Machine-learning estimates, not calculations

We ran estimated r²SCAN+rVV10 on the I4/mmm TiAl3(101)/Imm2 Cu2SnTe3(121) interface and found that its W_sep is 2.19 J/m².
We ran estimated r²SCAN+rVV10 on Pt3Sn(111) on SrSnO3(001) (orthorhombic perovskite structure) (remark: this method failed a lab check: a work of adhesion's change between two substrates) and found that its W_sep is 1.43 J/m².
We ran estimated r²SCAN+rVV10 on the C2/c LaNbO4(22-1)/P4_12_12 TeO2(110) interface and found that its W_sep is 1.07 J/m².
When Ba(110)/TiO2-terminated BaTiO3(001) is calculated with estimated r²SCAN+rVV10 (remark: this method failed a lab check: a work of adhesion's change between two substrates), the W_sep is 2.33 J/m².
When the Fm-3m Ir(111)/I4/mmm Ca4P2O(110) interface is calculated with estimated r²SCAN+rVV10 (remark: this method failed a lab check: work of separation), the W_sep is 1.44 J/m².
We ran estimated r²SCAN+rVV10 on the I4/mcm W5Si3(110)/P-3m1 SrZn2As2(10-11) interface (remark: this method failed a lab check: work of separation) and found that its W_sep is 1.74 J/m².
We ran estimated r²SCAN+rVV10 on Re(0001) on LaGaO3(100) (orthorhombic perovskite structure) (remark: this method failed a lab check: a work of adhesion's change between two substrates) and found that its W_sep is 1.76 J/m².
When the Pnnm NiSb2(010)/P6/mmm SrPd5(10-10) interface is calculated with estimated r²SCAN+rVV10, the W_sep is 2.89 J/m².
We ran estimated r²SCAN+rVV10 on Cr(110)/CaF2(110) (remark: this method failed a lab check: a work of adhesion's change between two substrates) and found that its W_sep is 0.84 J/m².
We ran estimated r²SCAN+rVV10 on the R-3m Ba2NF(10-14)/P-43m Cu3TaS4(100) interface and found that its W_sep is 1.44 J/m².
We ran estimated r²SCAN+rVV10 on the Fm-3m LaH2(111)/P6_3/mmc Ti3Al(0001) interface and found that its W_sep is 2.2 J/m².
We ran estimated r²SCAN+rVV10 on Pm-3m PaIr3(111) on P41212 SiO2(101) (remark: this method failed a lab check: work of separation) and found that its W_sep is 2.93 J/m².